Estimates for ideal, clean interfaces

* silver subfluoride (10-10)/aluminum(100) stack: surrogate r²SCAN+rVV10 W_sep 2.39 J/m^2
* LuRh2(110)/scandium aluminate (001) stack: surrogate r²SCAN+rVV10 (remark: this method failed a lab check: work of separation) W_sep 2.05 J/m^2
* chromium(110)/copper(111) stack: surrogate r²SCAN+rVV10 W_sep 3.59 J/m^2
* cerium(111) deposited on Ta-terminated tantalum diboride (0001): surrogate r²SCAN+rVV10 (remark: this method has passed no lab check, and failed one on pairs that react) W_sep 3.64 J/m^2